Learned estimates of DFT results:

In2SeS (P2/m), (001) surface / ML-r2SCAN+rVV10 / IP: 5.84 eV
(100) Sc<sub>2</sub>Lu<sub>3</sub>AsP<sub>4</sub>O<sub>20</sub> surface (#119) / ML-r²SCAN / IP: 7.55 eV